According to ML-r²SCAN+rVV10 with HSE06 band edges, a film of NbSi$_{2}$(10$\bar{1}$0) on AgGaSe$_{2}$(110) (remark: this method failed a lab check) has a Schottky barrier height for electrons of 0.33 eV.

At the ML-r²SCAN+rVV10 with HSE06 band edges level, a film of ErMg(100) on BaMoO$_{4}$(001) (remark: this method failed a lab check; 4f levels left out) shows a Schottky barrier height for electrons of 0.53 eV.

At the ML-r²SCAN+rVV10 with HSE06 band edges level, P63/mmc Pm(0001) on Pca21 HfO2(210) (remark: this method failed a lab check; 4f levels left out) shows a Schottky barrier height for electrons of 1.26 eV.

At the ML-r²SCAN+rVV10 with HSE06 band edges level, a film of cubic TaN(100) on InGa$_{3}$N$_{4}$(010) [wurtzite (11-20)] (remark: this method failed a lab check) shows a Schottky barrier height for electrons of 0.14 eV.

At the ML-r²SCAN+rVV10 with HSE06 band edges level, a film of Ag(100) on CuBSe$_{2}$(101), lattice match 2 (remark: this method failed a lab check) shows a Schottky barrier height for electrons of 1.64 eV.

At the ML-r²SCAN+rVV10 with HSE06 band edges level, a film of Nb$_{2}$Se$_{3}$(10$\bar{1}$) on CaO(100) (remark: this method failed a lab check) shows a Schottky barrier height for electrons of 4.13 eV.

According to ML-r²SCAN+rVV10 with HSE06 band edges, a film of Ta(110) on AlInP$_{2}$(112) [zincblende (110)] (remark: this method failed a lab check) has a Schottky barrier height for electrons of 0.74 eV.

According to ML-r²SCAN+rVV10 with HSE06 band edges, a film of NbO(110) on hexagonal MoS$_{2}$(0001) (remark: this method failed a lab check) has a Schottky barrier height for electrons of 0.38 eV.

At the ML-r²SCAN+rVV10 with HSE06 band edges level, P63/mmc Zr(10-11) on P-3m1 La2O2Se(0001) (remark: this method failed a lab check) shows a Schottky barrier height for electrons of 0.58 eV.

According to ML-r²SCAN+rVV10 with HSE06 band edges, a film of ScPd$_{3}$(100) on CdCl$_{2}$(0001), lattice match 2 (remark: this method failed a lab check) has a Schottky barrier height for electrons of 0.37 eV.

According to ML-r²SCAN+rVV10 with HSE06 band edges, a film of TiRe(110) on hexagonal ZnS(0001)A [4H polytype] (remark: this method failed a lab check) has a Schottky barrier height for electrons of 1.44 eV.

According to ML-r²SCAN+rVV10 with HSE06 band edges, a film of MoC(11$\bar{2}$0) on Te$_{2}$O$_{5}$(001) (remark: this method failed a lab check) has a Schottky barrier height for electrons of 0.71 eV.

At the ML-r²SCAN+rVV10 with HSE06 band edges level, Pm-3m TbZn(110) on R-3c LaAlO3(10-14) (remark: this method failed a lab check; 4f levels left out) shows a Schottky barrier height for electrons of 0.81 eV.

At the ML-r²SCAN+rVV10 with HSE06 band edges level, a film of CuTe(001) on Ca$_{4}$As$_{2}$O(001), lattice match 2 (remark: this method failed a lab check) shows a Schottky barrier height for electrons of 1.63 eV.

At the ML-r²SCAN+rVV10 with HSE06 band edges level, a film of Hf(10$\bar{1}$0) on ZnFe$_{2}$O$_{4}$(100) (remark: this method failed a lab check) shows a Schottky barrier height for electrons of 0.67 eV.

At the ML-r²SCAN+rVV10 with HSE06 band edges level, a film of PrMg(110) on BiOF(001) (remark: this method failed a lab check; 4f levels left out) shows a Schottky barrier height for electrons of 0.62 eV.

At the ML-r²SCAN+rVV10 with HSE06 band edges level, a film of LaCu$_{2}$(0001) on KI(100) (remark: this method failed a lab check) shows a Schottky barrier height for electrons of 1.41 eV.

According to ML-r²SCAN+rVV10 with HSE06 band edges, a film of NiSb$_{2}$(101) on Cu$_{2}$S(101) (remark: this method failed a lab check) has a Schottky barrier height for electrons of 0.75 eV.

At the ML-r²SCAN+rVV10 with HSE06 band edges level, a film of V(110) on BaTi$_{2}$O$_{5}$(001) (remark: this method failed a lab check) shows a Schottky barrier height for electrons of 0.20 eV.

At the ML-r²SCAN+rVV10 with HSE06 band edges level, a film of Ta$_{3}$AlC$_{2}$(0001) on YCuO$_{2}$(11$\bar{2}$0) (remark: this method failed a lab check) shows a Schottky barrier height for electrons of 1.49 eV.

At the ML-r²SCAN+rVV10 with HSE06 band edges level, a film of PdAs$_{2}$(100) on MgF$_{2}$(101) (remark: this method failed a lab check) shows a Schottky barrier height for electrons of 4.10 eV.

At the ML-r²SCAN+rVV10 with HSE06 band edges level, a film of HfB$_{2}$(10$\bar{1}$1) on hexagonal GaN(11$\bar{2}$0) (remark: this method failed a lab check) shows a Schottky barrier height for electrons of 0.81 eV.

According to ML-r²SCAN+rVV10 with HSE06 band edges, a film of NdHg(110) on Al$_{5}$C$_{3}$N(0001) (remark: this method failed a lab check; 4f levels left out) has a Schottky barrier height for electrons of 0.44 eV.

At the ML-r²SCAN+rVV10 with HSE06 band edges level, a film of Pt(111) on MnSe(100) (remark: this method failed a lab check) shows a Schottky barrier height for electrons of 1.37 eV.